Surrogate-model predictions (not first-principles results)

[ML-r²SCAN+rVV10] YSiTe [P4/nmm]: imaginary part of the dielectric constant due to interband transitions at 2 eV = 6.40
[ML-r2SCAN] Zr2Co2P3Pt10 [P-1]: imaginary part of the dielectric constant due to interband transitions at 2 eV = 24.8
[ML-r2SCAN] Mg3RhSb2In3 [P-62m]: imaginary part of the dielectric constant due to interband transitions at 2 eV = 24.4
[ML-r2SCAN] Ba3CuNiSn4 [C2/m]: imaginary part of the dielectric constant due to interband transitions at 2 eV = 11.7
[ML-r2SCAN] VTaMn [P4mm]: imaginary part of the dielectric constant due to interband transitions at 2 eV = 31.4
[ML-r2SCAN] MnCo6Ni [Fm-3m]: imaginary part of the dielectric constant due to interband transitions at 2 eV = 20.9
[ML-r2SCAN] Nb2Au2C [P-3m1]: imaginary part of the dielectric constant due to interband transitions at 2 eV = 20.2
[ML-r2SCAN] Ba2Pt4ZnP3 [P-4m2]: imaginary part of the dielectric constant due to interband transitions at 2 eV = 13.5
[ML-r2SCAN] La2Ga2Ni16PRu2 [P2_1]: imaginary part of the dielectric constant due to interband transitions at 2 eV = 23.9
[ML-r2SCAN] Y4Zr9Ga13Si9 [P-1]: imaginary part of the dielectric constant due to interband transitions at 2 eV = 23.6
[ML-r2SCAN] BaAg5Ga2 [Immm]: imaginary part of the dielectric constant due to interband transitions at 2 eV = 12.1
[ML-r2SCAN] Sr4Zn7CrIn3Ag2 [Amm2]: imaginary part of the dielectric constant due to interband transitions at 2 eV = 17.1
[ML-r2SCAN] Ta6Si [I4/mmm]: imaginary part of the dielectric constant due to interband transitions at 2 eV = 24.4
[ML-r²SCAN+rVV10] La6InSe3O2 [C2/m]: imaginary part of the dielectric constant due to interband transitions at 2 eV = 6.9
[ML-r2SCAN] VTiMn4 [F-43m]: imaginary part of the dielectric constant due to interband transitions at 2 eV = 28.9
[ML-r2SCAN] YAlRh3Au4 [R-3m]: imaginary part of the dielectric constant due to interband transitions at 2 eV = 21.2